Machine-learning estimates for materials that may not exist (not first-principles results)

* MgSn2O5 (Cmcm), substitutional aluminum impurity at the tin site: ML-r²SCAN with HSE06 band edges (remark: further charges may be stable) transition level above valence band (0/-1) 1.59 eV
* orthorhombic Ru2Si3, substitutional gallium impurity at the silicon site: ML-r²SCAN with HSE06 band edges (remark: further charges may be stable) transition level above valence band (0/-1) 0.00 eV
* TbNbO4 (C2/c), substitutional magnesium impurity at the terbium site: ML-r²SCAN with HSE06 band edges (remark: further charges may be stable; 4f levels left out) transition level above valence band (0/-1) 0.86 eV
* AlICl6 (P21), S on Cl's site: ML-HSE06 hybrid DFT (remark: further charges may be stable) transition level above valence band (0/-1) 1.78 eV
* Cd3Te2Se (Cc), substitutional nitrogen impurity at the selenium site: ML-HSE06 hybrid DFT (remark: further charges may be stable) transition level above valence band (0/-1) 0.03 eV
* MnGeS4 (C2/m), S vacancy: ML-DD-RSH-CAM (remark: further charges may be stable) transition level above valence band (0/-1) 0.95 eV
* BaGeSiS4 (P21/m), Ni on Ge's site: ML-r²SCAN+rVV10 with HSE06 band edges (remark: further charges may be stable) transition level above valence band (0/-1) 2.12 eV
* Hf2(CN2)N2 (P-3m1), substitutional europium impurity at the hafnium site: ML-r²SCAN with HSE06 band edges (remark: further charges may be stable) transition level above valence band (0/-1) 1.08 eV
* SiC (F-43m), substitutional beryllium impurity at the silicon site: ML-HSE06 hybrid DFT (remark: further charges may be stable) transition level above valence band (0/-1) 0.41 eV
* GeN (Pnnm), B on Ge's site: ML-r²SCAN with HSE06 band edges (remark: further charges may be stable) transition level above valence band (0/-1) 0.40 eV
* β-SnB4O7, substitutional silicon impurity at the tin site: ML-r²SCAN with HSE06 band edges (remark: further charges may be stable) transition level above valence band (0/-1) 4.08 eV
* Rb3Sb (Fm-3m), rubidium vacancy: ML-r²SCAN+rVV10 with HSE06 band edges (remark: further charges may be stable) transition level above valence band (0/-1) 0.26 eV
* AgZn3GaS5 (P1), substitutional lithium impurity at the zinc site: ML-HSE06 hybrid DFT (remark: further charges may be stable) transition level above valence band (0/-1) 0.18 eV
* AlS (P63/mmc), substitutional antimony impurity at the sulfur site: ML-DD-RSH-CAM (remark: further charges may be stable) transition level above valence band (0/-1) 1.28 eV
* BiI3 (R-3), substitutional europium impurity at the bismuth site: ML-DD-RSH-CAM (remark: further charges may be stable) transition level above valence band (0/-1) 1.35 eV
* orthorhombic GdScO3, scandium vacancy: ML-HSE06 hybrid DFT (remark: further charges may be stable) transition level above valence band (0/-1) 1.24 eV